Estimated by a model fitted to DFT

{"formula": "monoclinic HfO2", "case": "1NN complex of interstitial N with one Ag atom in place of a host Hf atom", "xc": "ML-HSE06", "remark": "shallow levels aren't counted", "transition level above valence band (-4/-6) [eV]": 4.21}
{"formula": "anatase TiO2", "sg": "I41/amd", "case": "Si_O-Na_i pair", "xc": "ML-HSE06", "remark": "shallow levels aren't counted", "(+7/+5) level measured from the valence band maximum [eV]": 2.22}
{"formula": "litharge-type SnO", "case": "vacancy on the tin site beside a carbon atom occupying an oxygen site", "xc": "ML-estimated HSE06", "remark": "shallow levels aren't counted", "energy of the +4/+3 transition above the valence band top [eV]": 0.24}
{"formula": "InGaZnO4", "sg": "P2/m", "case": "nearest-neighbour pair of the Ag_In substitutional defect and an interstitial F atom, an ordered alloy", "xc": "estimated HSE06", "remark": "shallow levels aren't counted", "ε(-2/-3) above the valence band maximum [eV]": 2.04}
{"formula": "4H-SiC", "case": "Ga-on-Si substitution and Se substituting for C on neighbouring sites", "xc": "estimated HSE06", "remark": "shallow levels aren't counted", "location of ε(0/-1) above the valence band edge [eV]": 3}
{"formula": "diamond (C)", "case": "O_C-Cr_i pair", "xc": "ML-predicted HSE06", "remark": "shallow levels aren't counted", "transition level above valence band (0/-1) [eV]": 3.98}
{"formula": "θ-Al2O3", "case": "C_O-Cd_Al complex", "xc": "ML-HSE06", "remark": "shallow levels aren't counted", "+5/+4 thermodynamic level (from VBM) [eV]": 0.18}
{"formula": "silicon", "case": "Ag on Si's site next to Bi on Si's site", "xc": "ML-predicted HSE06", "remark": "shallow levels aren't counted", "transition level above valence band (+1/0) [eV]": 0.33}
{"formula": "zinc-blende SiGe", "sg": "F-43m", "case": "first-neighbour pair formed by a vacancy left by a missing Ge atom and one Ag atom in place of a host Si atom, an ordered alloy", "xc": "estimated HSE06", "remark": "shallow levels aren't counted", "transition level above valence band (-1/-2) [eV]": 0.72}
{"formula": "bulk hexagonal BN", "case": "one Ta atom in place of a host B atom adjacent to one Ti atom in place of a host B atom", "xc": "surrogate HSE06", "remark": "shallow levels aren't counted", "transition level above valence band (+2/+1) [eV]": 1.92}
{"formula": "fluorite CeO2", "case": "complex of As substituting for O and Zn in place of one Ce atom", "xc": "ML-predicted HSE06", "remark": "shallow levels aren't counted", "transition level above valence band (-2/-3) [eV]": 2.5}
{"formula": "wurtzite GaN", "case": "substitutional In on the Ga site immediately neighbouring one La atom in place of a host Ga atom", "xc": "ML-estimated HSE06", "remark": "shallow levels aren't counted", "energy of the +1/0 transition above the valence band top [eV]": 0.21}
{"formula": "bixbyite Y2O3", "case": "complex of Al in place of one Y atom and substitutional S on the O sublattice", "xc": "surrogate HSE06", "remark": "shallow levels aren't counted", "ε(+4/+2) − E_V [eV]": 1.32}
{"formula": "HfZrO4", "sg": "Pc", "case": "C on the O sublattice directly beside the P-on-Hf substitution, an ordered alloy", "xc": "ML-estimated HSE06", "remark": "shallow levels aren't counted", "ε(-3/-5) − E_V [eV]": 5.36}
{"formula": "β-Ga2O3", "case": "Mn interstitial directly beside the K_Ga substitutional defect", "xc": "ML-predicted HSE06", "remark": "shallow levels aren't counted", "thermodynamic +2/+1 level above the valence band [eV]": 0.67}
{"formula": "low quartz (SiO2)", "case": "single P atom replacing O adjacent to Hf occupying one Si site", "xc": "ML-estimated HSE06", "remark": "shallow levels aren't counted", "E(+4/+3) − E_VBM [eV]": 0.49}
{"formula": "quartz-type GeO2", "case": "Na on Ge's site next to Si on O's site", "xc": "ML-HSE06", "remark": "shallow levels aren't counted", "transition level above valence band (+1/0) [eV]": 3.25}
{"formula": "wurtzite AlN", "case": "complex of K replacing an Al atom and Mn in place of one Al atom", "xc": "ML-predicted HSE06", "remark": "shallow levels aren't counted", "thermodynamic charge transition level (+2/+1) from the valence band [eV]": 0.48}
{"formula": "zinc-blende BAs", "case": "Cr interstitial directly beside Ti substituting for B", "xc": "surrogate HSE06", "remark": "shallow levels aren't counted", "(+1/0) level measured from the valence band maximum [eV]": 1.22}
{"formula": "2H-MoS2", "case": "Li-on-Mo substitution next to Mg on the Mo sublattice", "xc": "ML-predicted HSE06", "remark": "shallow levels aren't counted", "transition level for -1/-2 relative to the VBM [eV]": 0.8}
{"formula": "zinc-blende CdTe", "sg": "F-43m", "case": "H_i interstitial beside S replacing a Te atom", "xc": "ML-HSE06", "remark": "shallow levels aren't counted", "transition level above valence band (+1/-1) [eV]": 1.44}
{"formula": "fluorite CaF2", "case": "Na occupying one Ca site adjacent to one Nb atom in place of a host Ca atom", "xc": "ML-predicted HSE06", "remark": "shallow levels aren't counted", "+1/0 level relative to the VBM [eV]": 4.64}
{"formula": "monoclinic ZrO2", "case": "W substituting for Zr as a nearest neighbour of Ca on the Zr sublattice", "xc": "ML-predicted HSE06", "remark": "shallow levels aren't counted", "+2/0 charge-state transition energy above the VBM [eV]": 0.88}
{"formula": "zinc-blende GaAs", "sg": "F-43m", "case": "first-neighbour pair formed by an extra K atom between lattice sites and substitutional Re on the Ga site", "xc": "estimated HSE06", "remark": "shallow levels aren't counted", "transition level for +1/0 relative to the VBM [eV]": 0.96}
{"formula": "zinc-blende ZnTe", "case": "nearest-neighbour pair of Br at a site normally held by Te and Ca on the Zn sublattice", "xc": "ML-HSE06", "remark": "shallow levels aren't counted", "+1/0 thermodynamic level (from VBM) [eV]": 2.2}
{"formula": "bulk 2H-WSe2", "case": "substitutional Si on the W site and Si at a site normally held by Se on neighbouring sites", "xc": "ML-predicted HSE06", "remark": "shallow levels aren't counted", "position of the -1/-2 level above the VBM [eV]": 0.86}
{"formula": "rock-salt MgO", "case": "Fe on the Mg sublattice in the first coordination shell of substitutional Sr on the Mg site", "xc": "ML-estimated HSE06", "remark": "shallow levels aren't counted", "(+2/+1) level measured from the valence band maximum [eV]": 0.59}
{"formula": "cuprite Cu2O", "case": "one C atom in place of a host Cu atom with a single Na atom replacing Cu as its nearest neighbour", "xc": "ML-HSE06", "remark": "shallow levels aren't counted", "thermodynamic charge transition level (+1/0) from the valence band [eV]": 1.17}
{"formula": "A-La2O3", "case": "Te on O's site next to interstitial C", "xc": "ML-estimated HSE06", "remark": "shallow levels aren't counted", "ε(+2/0) above the valence band maximum [eV]": 3.01}
{"formula": "rhombohedral LaAlO3", "sg": "R-3c", "case": "complex formed by a Ge atom occupying a La lattice site and vanadium in an interstitial position", "xc": "ML-estimated HSE06", "remark": "shallow levels aren't counted", "trap level Et − Ev (2+/1+) [eV]": 3.02}
{"formula": "β-Si3N4", "case": "C atom occupying a N site paired with a Be atom at an interstitial site", "xc": "estimated HSE06", "remark": "shallow levels aren't counted", "ε(+1/-1) referenced to the valence band edge [eV]": 4.4}
{"formula": "bixbyite In2O3", "sg": "Ia-3", "case": "single Zn atom replacing In with a single Be atom replacing In as its nearest neighbour", "xc": "surrogate HSE06", "remark": "shallow levels aren't counted", "thermodynamic charge transition level (0/-1) from the valence band [eV]": 1.6}